Estimates for ideal, clean interfaces

Q: What does ML-r²SCAN+rVV10 give for Al<sub>2</sub>O<sub>3</sub>(100) [C2/m] on CuScO<sub>2</sub>(11-20) [P6<sub>3</sub>/mmc]?
A: The interface separation energy is 1.09 J/m².

Q: What does ML-r²SCAN+rVV10 give for Na(110) on a Ta-terminated Ta<sub>2</sub>AlC(0001) substrate (remark: this method has passed no lab check, and failed one on pairs that react)?
A: The work of interfacial separation per unit area is 1.48 J/m².

Task: estimate the ML-r²SCAN+rVV10 result for AuSn<sub>4</sub>(010) [Ccce] on Nb<sub>2</sub>AlC(0001) [P6<sub>3</sub>/mmc].
Answer: interface separation energy 3.36 J/m²

Q: What does ML-r²SCAN+rVV10 give for WSi<sub>2</sub>(101) [I4/mmm] on Nb<sub>2</sub>GaC(0001) [P6<sub>3</sub>/mmc]?
A: The interface separation energy is 4.67 J/m².

Q: What does ML-r²SCAN+rVV10 give for WN(0001) [P-6m2] on HfZrO<sub>4</sub>(10-2) [P2<sub>1</sub>] [ferroelectric hafnia (210)] (remark: this method failed a lab check: work of separation)?
A: The interface separation energy is 2.02 J/m².

Q: What does ML-r²SCAN+rVV10 give for Cmcm ZrGe2(010) on Fd-3m NdPt2(100)?
A: The interface separation energy is 3.56 J/m².

Task: estimate the ML-r²SCAN+rVV10 result for Mo(110) [Im-3m] on SnO<sub>2</sub>(110) [P4<sub>2</sub>/mnm] (remark: this method failed a lab check: work of separation).
Answer: interface separation energy 2.57 J/m²

Q: What does ML-r²SCAN+rVV10 give for W(110) on a TeO<sub>2</sub>(101) substrate (remark: this method failed a lab check: a work of adhesion's change between two substrates)?
A: The work of interfacial separation per unit area is 2.91 J/m².

Q: What does ML-r²SCAN+rVV10 give for a Cu₂ZnGeS₄ (110)/SrNb₂O₆ (010) junction?
A: The interface separation energy is 0.42 J/m².

Q: What does ML-r²SCAN+rVV10 give for Si(111) [Fd-3m] on Na<sub>2</sub>HgO<sub>2</sub>(001) [I4/mmm]?
A: The interface separation energy is 1.82 J/m².

Task: estimate the ML-r²SCAN+rVV10 result for ThSe(100) [Fm-3m] on Ta<sub>2</sub>C(01-11) [P-3m1].
Answer: interface separation energy 1.99 J/m²

Task: estimate the ML-r²SCAN+rVV10 result for ScSi(001) [Cmcm] on Ti<sub>5</sub>Si<sub>3</sub>(0001) [P6<sub>3</sub>/mcm].
Answer: interface separation energy 2.99 J/m²